# Predictions of a model fitted to DFT for materials that may not exist (not calculations)

When RbTbS₂(101̄1) [R3̄m]/Sr₂Ge(001) [Pnma] is calculated with ML-r²SCAN+rVV10 with HSE06 band edges (remark: 4f levels left out), the ΔE_v (film relative to the substrate) is -2.89 eV.
When Sr₃BiN(100) [Pm3̄m]/CoF₂(110) [P4₂/mnm] is calculated with ML-r²SCAN+rVV10 with HSE06 band edges, the ΔE_v (film relative to the substrate) is 2.98 eV.
When V₂O₅(001) [P2₁/m]/Tb₂O₂Te(101) [I4/mmm] is calculated with ML-r²SCAN+rVV10 with HSE06 band edges (remark: 4f levels left out), the ΔE_v (film relative to the substrate) is -2.55 eV.
We ran ML-r²SCAN+rVV10 with HSE06 band edges on Ba₂OTe(001) [P4/nmm]/Ba₃As₁₄(010) [P2₁/c] and found that its ΔE_v (film relative to the substrate) is 0.24 eV.
We ran ML-r²SCAN+rVV10 with HSE06 band edges on SrCuAs(101̄0) [P6₃/mmc]/InSb(110) [F4̄3m] and found that its ΔE_v (film relative to the substrate) is 0.47 eV.
When F-43m GaP(110) on Pm-3m BaZrO3(100) is calculated with ML-r²SCAN+rVV10 with HSE06 band edges, the ΔE_v (film relative to the substrate) is 1.99 eV.
When CeO₂(111) [Fm3̄m]/LaAlO₃(011̄2) [R3̄c], lattice match 3 is calculated with ML-r²SCAN+rVV10 with HSE06 band edges, the ΔE_v (film relative to the substrate) is -0.95 eV.
When CaF₂(110) [Fm3̄m]/CdP₂(100) [Pna2₁], lattice match 3 is calculated with ML-r²SCAN+rVV10 with HSE06 band edges, the ΔE_v (film relative to the substrate) is -5.02 eV.
When R-3 MgPSe3(0001) on Pnma NdBO3(011) is calculated with ML-r²SCAN+rVV10 with HSE06 band edges (remark: 4f levels left out), the ΔE_v (film relative to the substrate) is -0.62 eV.
We ran ML-r²SCAN+rVV10 with HSE06 band edges on P63/m Si3N4(11-20) on Fd-3m Ag2MoO4(110) and found that its ΔE_v (film relative to the substrate) is -0.46 eV.
When CaMg₂N₂(101̄1) [P3̄m1]/WSe₂(0001) [P6₃/mmc] is calculated with ML-r²SCAN+rVV10 with HSE06 band edges, the ΔE_v (film relative to the substrate) is 0.67 eV.
When Sb₂Te₂Se(0001) [R3̄m]/ZnS(110) [F4̄3m] is calculated with ML-r²SCAN+rVV10 with HSE06 band edges, the ΔE_v (film relative to the substrate) is 1.87 eV.
When LaN(100) [Fm3̄m]/SrMnO₃(100) [Pm3̄m] is calculated with ML-r²SCAN+rVV10 with HSE06 band edges, the ΔE_v (film relative to the substrate) is 0.91 eV.
When MgSe₂(100) [Pa3̄]/CuInSe₂(101) [I4̄2d] is calculated with ML-r²SCAN+rVV10 with HSE06 band edges, the ΔE_v (film relative to the substrate) is -0.58 eV.
We ran ML-r²SCAN+rVV10 with HSE06 band edges on I4/mmm CaO2(001) on P-3m1 HfSe2(0001) and found that its ΔE_v (film relative to the substrate) is -0.65 eV.
We ran ML-r²SCAN+rVV10 with HSE06 band edges on CdSe(110) [F4̄3m]/CdTe(111)B [F4̄3m] and found that its ΔE_v (film relative to the substrate) is -0.42 eV.
We ran ML-r²SCAN+rVV10 with HSE06 band edges on Ca₄As₂O(001) [I4/mmm]/LaOCl(001) [P4/nmm] and found that its ΔE_v (film relative to the substrate) is 4.04 eV.
We ran ML-r²SCAN+rVV10 with HSE06 band edges on BaZrO₃(110) [Pm3̄m]/Ga₂O₃(100) [C2/m] and found that its ΔE_v (film relative to the substrate) is 0.02 eV.
We ran ML-r²SCAN+rVV10 with HSE06 band edges on Fm-3m LiI(110) on R-3m RbNdS2(10-14) (remark: 4f levels left out) and found that its ΔE_v (film relative to the substrate) is -0.16 eV.
When Bi₂TeO₅(100) [Aem2]/ZnF₂(110) [P4₂/mnm] is calculated with ML-r²SCAN+rVV10 with HSE06 band edges, the ΔE_v (film relative to the substrate) is 2.58 eV.
When SrZrO₃(100) [Pm3̄m]/InPO₄(112) [Cmcm] is calculated with ML-r²SCAN+rVV10 with HSE06 band edges, the ΔE_v (film relative to the substrate) is 1.27 eV.
We ran ML-r²SCAN+rVV10 with HSE06 band edges on BaAu₂P₄(011) [Fddd]/TeO₂(101) [P4₁2₁2] and found that its ΔE_v (film relative to the substrate) is 2.57 eV.
When KBr(100) [Fm3̄m]/Ca₂Ta₂O₇(100) [Fd3̄m], lattice match 2 is calculated with ML-r²SCAN+rVV10 with HSE06 band edges, the ΔE_v (film relative to the substrate) is -1.35 eV.
When P3121 GeO2(10-10) on P212121 BaSiO3(001) is calculated with ML-r²SCAN+rVV10 with HSE06 band edges, the ΔE_v (film relative to the substrate) is -0.64 eV.
We ran ML-r²SCAN+rVV10 with HSE06 band edges on BaSb₂O₆(101̄2) [P3̄1m]/CuScO₂(112̄0) [P6₃/mmc] and found that its ΔE_v (film relative to the substrate) is -2.92 eV.
We ran ML-r²SCAN+rVV10 with HSE06 band edges on GaAs(100) [F4̄3m]/Bi₂TeO₆(010) [Cmce] and found that its ΔE_v (film relative to the substrate) is 2.30 eV.
When P42/m La2Pd2O5(100) on R-3m MgAl2Se4(0001) is calculated with ML-r²SCAN+rVV10 with HSE06 band edges, the ΔE_v (film relative to the substrate) is -0.11 eV.
We ran ML-r²SCAN+rVV10 with HSE06 band edges on RbDyS₂(0001) [R3̄m]/AgScSe₂(101̄0) [P3̄m1] (remark: 4f levels left out) and found that its ΔE_v (film relative to the substrate) is 0.90 eV.
We ran ML-r²SCAN+rVV10 with HSE06 band edges on CaZn₂As₂(0001) [P3̄m1]/Gd₂Ti₂O₇(100) [Fd3̄m] (remark: 4f levels left out) and found that its ΔE_v (film relative to the substrate) is 3.54 eV.
When Fm-3m BaF2(111) on Pmn21 Cu3PSe4(010) is calculated with ML-r²SCAN+rVV10 with HSE06 band edges, the ΔE_v (film relative to the substrate) is -4.33 eV.
When BaTiO₃(100) [P4mm]/Ga₂O₃(100) [C2/m] is calculated with ML-r²SCAN+rVV10 with HSE06 band edges, the ΔE_v (film relative to the substrate) is 0.55 eV.
We ran ML-r²SCAN+rVV10 with HSE06 band edges on GeO₂(100) [P4₂/mnm]/CuGaSe₂(101) [I4̄2d] and found that its ΔE_v (film relative to the substrate) is -3.33 eV.